Estimates, from a fitted model

Columns: ML-estimated bandgap [electron volts]; ML-estimated bulk modulus K [GPa]
CuBiS$_{0.61}$Se$_{0.39}$O is 0.94 87
Zn$_{3}$SSe$_{2}$ is 2.87 70
H$_{16}$ZnC$_{4}$O$_{4}$N$_{8}$Cl$_{2}$ is 5.62 16.2
Na$_{2}$SrSnTe$_{0.05}$S$_{3.95}$ is 3.01 30.4
Fe(BrO$_{3}$)$_{3}$ is 2.47 33.0
La3W(ClS2)3 is 2.29 55
LaDy$_{3}$WO$_{9}$ is 3.62 145
Bi0.35Sb1.65Se2.73S0.27 is 1.01 33.9
V0.1Mn0.9Ga2Se2S2 is 2.67 44.6
Al$_{0.62}$Ga$_{0.38}$As is 2.15 75
Te$_{2}$FeF is 0.67 40.9
Si$_{0.99}$P$_{0.01}$ is 1.17 94
Al$_{0.99}$TlIn$_{0.01}$Se$_{2}$ is 1.81 29.8
LiNbS$_{2}$O$_{7}$ is 3.68 30.0
In$_{2}$Cu$_{0.92}$Ag$_{0.08}$S$_{3.5}$ is 1.44 62
CaGeAlN$_{3}$ is 3.97 153
SrMgZnN2 is 2.17 99
LiZnAs0.95P0.05 is 1.49 58
Lu0.1Ho0.9VO4 is 3.75 138
Cs$_{2}$Ba$_{3}$Sn$_{2}$S$_{8}$ is 3.01 23.7
Cu3VO3.7Te0.3 is 1.31 91
Ru$_{1.2}$Cr$_{0.8}$O$_{3}$ is 0.88 204
H8PdI4N2 is 1.37 12.4
TeSe$_{1.9}$S$_{0.1}$ is 1.30 18.9